Predictions of a model fitted to DFT for real and hypothetical materials (not simulated directly):

At the ML-r2SCAN meta-GGA level, a crystalline ScMo gate electrode on amorphous Al2O3 (remark: a learned potential made the glass) shows a unrelaxed work of separation of 4.12 J/m².
According to ML-HSE06+SOC, a ZnxCd1−xTe (x = 0.5625)/InxGa1−xSb (x = 0.25) heterostructure, (110) orientation, at the in-plane lattice constant of GaSb (remark: this method failed a lab check) has a hole barrier from the first layer into the second of -0.74 eV.